ML estimates for known or invented materials (not calculations):

We ran ML-r2SCAN+rVV10 with HSE06 band edges on a cubic ZrRu(111) contact to tetragonal K$_2$MgH$_4$(001) (remark: this method failed a lab check) and found that its n-type barrier height is 0.91 eV.